Neither calculated nor measured, every value below is a machine-learned model's estimate of what the named method would find. Some random noise has been added.

If ML-predicted HSE06 is used for a complex of Al at a site normally held by Zn and the Ge-on-Zn substitution at nearest-neighbour separation in ZnTe (F-43m) (remark: all defects neutral), the resulting pairwise binding energy is about 0.8 eV.
For reference, the ML-predicted HSE06 pair binding energy for the Be_Mo substitutional defect as a nearest neighbour of Se on the S sublattice in bulk 2H-MoS2 (remark: all defects neutral) is 0.5 eV.
We consider a complex of an added S atom on top of the layer and substitutional Ga on the Mo site at nearest-neighbour separation in monolayer MoSe2, for which the ML-predicted HSE06 association energy (energy released on pairing, with all species neutral) is 0.7 eV.
System: the first-neighbour pair formed by the Cr_Hf substitutional defect and a single Al interstitial in monoclinic HfO2 (remark: all defects neutral); functional: ML-predicted HSE06; defect-defect binding energy: about 5.3 eV.
Based on ML-predicted HSE06, the pair stabilization energy (energy saved by combining two neutral defects into a neutral complex) for one Pt atom in an interstitial position and P occupying one Y site in adjacent positions in the bixbyite Y2O3 lattice is estimated at 3.8 eV.
The ML-predicted HSE06 functional places the defect binding energy (pair and separate parts all uncharged, positive means bound) for a single Zr interstitial and the As-on-C substitution side by side in SiC (F-43m) at -0.04 eV.
Note that the ML-predicted HSE06 pairing energy (isolated neutral defects minus neutral pair, positive if bound) for a defect pair in bixbyite In2O3 with a single Zr interstitial next to a single Na interstitial is about -0.2 eV.
When Re on the B sublattice next to C at a site normally held by N in bulk hexagonal BN is treated with ML-predicted HSE06, the pair binding energy (neutral charge states, negative if unbound) is 1.8 eV.
For a single Pd atom replacing Ge in the first coordination shell of one Te atom in place of a host O atom in rutile GeO2, the ML-predicted HSE06 neutral binding energy (referenced to the two isolated neutral defects, positive if pairing is favoured) is about 1.7 eV.
For Zr on the Ga sublattice immediately neighbouring Nb at an interstitial site in Ga2O3, the neutral-state binding energy expected from ML-predicted HSE06 is -0.65 eV.
Note on hexagonal La2O3 containing an interstitial Au atom and substitutional F on the O site as nearest neighbours: association energy (energy released on pairing, with all species neutral) with ML-predicted HSE06 is 3.0 eV.
Result for the Ru interstitial immediately neighbouring a single Pt interstitial in zinc-blende ZnTe, ML-predicted HSE06 level, binding energy (energy released when two neutral defects form a neutral pair): about 1.0 eV.
Method: ML-predicted HSE06; property: binding energy (drop in energy from two distant neutral defects to one neutral pair); structure: interstitial Ta next to the Mn_i defect in BN (F-43m); value: 3.1 eV.
